Surrogate-model predictions

With ML-predicted r2SCAN+rVV10, we obtain for LiPd(10-10) on a NaRhO2(10-14) substrate (remark: this method failed a lab check: work of separation) an interfacial work of separation of 1.7 J m-2. Calculations on TiC(100) on a SiO2(001) (P4_12_12) substrate with ML-predicted r2SCAN+rVV10 (remark: this method failed a lab check: work of separation) yield an interfacial work of separation of 1.9 J m-2. With ML-predicted r2SCAN+rVV10, we obtain for Zr(10-11) on a Pt(100) substrate an interfacial work of separation of 6.3 J m-2. Calculations on BaMg2Sb2(10-11) on a SrMg2N2(0001) substrate with ML-predicted r2SCAN+rVV10 yield an interfacial work of separation of 0.8 J m-2. With ML-predicted r2SCAN+rVV10, we obtain for Mo3B2(100) on a PtGe2(110) substrate an interfacial work of separation of 3.4 J m-2. Calculations on R-3m CuFeO2(01-12) on P63/mmc MoSe2(0001) with ML-predicted r2SCAN+rVV10 yield an interfacial work of separation of 0.5 J m-2. Calculations on Mn2Au(001) on a NbB2(10-11) substrate with ML-predicted r2SCAN+rVV10 yield an interfacial work of separation of 3.5 J m-2. With ML-predicted r2SCAN+rVV10, we obtain for Ir3Si(001) on a MoP2(010) substrate an interfacial work of separation of 3.3 J m-2. With ML-predicted r2SCAN+rVV10, we obtain for P63/mmc Ti2AlN(10-10) on I4/mcm TiSb2(110) an interfacial work of separation of 1.4 J m-2. Calculations on Yb(111) on a Ta3Al2C(110) substrate with ML-predicted r2SCAN+rVV10 yield an interfacial work of separation of 2.3 J m-2. Calculations on Na(110) on a LiPd(10-11) substrate with ML-predicted r2SCAN+rVV10 yield an interfacial work of separation of 1 J m-2. With ML-predicted r2SCAN+rVV10, we obtain for MoP(10-11) on a CuInO2(01-12) substrate (remark: this method failed a lab check: work of separation) an interfacial work of separation of 1.8 J m-2. With ML-predicted r2SCAN+rVV10, we obtain for Be(0001) bonded to BeAl2O4(100) (olivine structure) (remark: this method failed a lab check: a work of adhesion's change between two substrates) an interfacial work of separation of 1.8 J m-2. Calculations on CoGe(001) on a LuPd(110) substrate with ML-predicted r2SCAN+rVV10 yield an interfacial work of separation of 3.3 J m-2. Calculations on I41/a CaMoO4(112) on P21/m PbTi3O7(001) with ML-predicted r2SCAN+rVV10 yield an interfacial work of separation of 0.9 J m-2. Calculations on TaB2(10-11) on a ZrNi3(10-10) substrate with ML-predicted r2SCAN+rVV10 yield an interfacial work of separation of 4.2 J m-2. With ML-predicted r2SCAN+rVV10, we obtain for δ-NbN(100) on a W5Si3(100) substrate an interfacial work of separation of 2 J m-2. Calculations on Pd4Se(110) on a fcc Co(100) substrate with ML-predicted r2SCAN+rVV10 yield an interfacial work of separation of 3.5 J m-2. With ML-predicted r2SCAN+rVV10, we obtain for Pm-3m HfIr3(111) on Pm-3m LaZn(110) an interfacial work of separation of 3.5 J m-2. With ML-predicted r2SCAN+rVV10, we obtain for PdCoO2(01-12) on an AlNbO4(001) substrate (remark: this method failed a lab check: work of separation) an interfacial work of separation of 1.2 J m-2. With ML-predicted r2SCAN+rVV10, we obtain for Y(0001) bonded to Y-terminated YB2(0001) (aluminium diboride structure) (remark: this method has passed no lab check, and failed one on pairs that react) an interfacial work of separation of 1.9 J m-2. With ML-predicted r2SCAN+rVV10, we obtain for I41/a CaMoO4(001) on C2221 Y3TaO7(010) an interfacial work of separation of 1.1 J m-2. With ML-predicted r2SCAN+rVV10, we obtain for Cr(110) on a CoGa3(100) substrate an interfacial work of separation of 3.1 J m-2. With ML-predicted r2SCAN+rVV10, we obtain for Cmcm YSi(001) on P4/nmm PbClF(001) (remark: this method failed a lab check: work of separation) an interfacial work of separation of 0.9 J m-2.